Machine-learning estimates, not calculations

## monoclinic Cu6Sn5(001) on cubic antiperovskite K3OI(100)
ML-estimated r2SCAN+rVV10 results
remark: this method failed a lab check: work of separation
work of separation: 1.21 J/m2